Estimated by a model fitted to DFT

ML-estimated HSE06 predicts that S on O's site next to Y on Hf's site in HfO2 in Pca21 (remark: shallow levels aren't counted) has a transition level above valence band (+5/+3) of 1.14 eV.